# Surrogate-model predictions for known or invented materials (not first-principles results)

## Ta7C (space group C2/m)
ML-r2SCAN results
modulus of rigidity (G): 80 GPa